Estimated by a model fitted to DFT

We ran ML-estimated HSE06 on a Zr vacancy neighboring O-site N in m-zirconia (remark: shallow levels aren't counted) and found that its transition level (3-/5-) below Ec is 2.07 eV.
When Hf-site Sn neighboring O-site As in m-hafnium oxide is calculated with ML-HSE06, the association energy (energy released on pairing) for As_O^+ + Sn_Hf^0 -> (As_O–Sn_Hf)^+ is 0.58 eV.
We ran ML-predicted HSE06 on a Si vacancy neighboring C-site Cl in 3C-silicon carbide and found that its association energy (energy released on pairing) for neutral defects is 5.89 eV.
When interstitial Na neighboring Si-site Mg in β-silicon nitride is calculated with ML-estimated HSE06 (remark: shallow levels aren't counted), the acceptor level (0/-) below Ec is 4.95 eV.
We ran ML-predicted HSE06 on interstitial K neighboring an O vacancy in low quartz (silica) (remark: shallow levels aren't counted) and found that its donor level (+/0) above Ev is 6.05 eV.
When N on Si's site next to Pd on Si's site in diamond cubic Si (Fd-3m) is calculated with ML-estimated HSE06, the association energy (energy released on pairing) for neutral defects is 1.55 eV.
We ran surrogate HSE06 on interstitial F neighboring Hf-site Ge in ordered Hf0.5Zr0.5O2 (Pc) (ordered alloy structure) (remark: shallow levels aren't counted) and found that its acceptor level (0/-) above Ev is 1.3 eV.
When interstitial Li neighboring an Al vacancy in aluminum nitride (AlN) is calculated with ML-estimated HSE06, the association energy (energy released on pairing) for neutral defects is 6.02 eV.
We ran estimated HSE06 on Be on B's site next to Nb on B's site in h-BN (P63/mmc) (remark: shallow levels aren't counted) and found that its donor level (+/0) above Ev is 2.72 eV.
We ran surrogate HSE06 on substitutional Pd neighboring substitutional O in cubic diamond (carbon) and found that its association energy (energy released on pairing) for O_C^+ + Pd_C^+ -> (O_C–Pd_C)^2+ is 3 eV.
We ran surrogate HSE06 on F on P's site next to interstitial Na in zinc-blende GaP (F-43m) and found that its association energy (energy released on pairing) for F_P^2+ + Na_i^+ -> (F_P–Na_i)^3+ is -0.54 eV.
We ran ML-predicted HSE06 on Al-site W neighboring Al-site Ge in α-alumina (remark: shallow levels aren't counted) and found that its double acceptor level (-/2-) above Ev is 6.78 eV.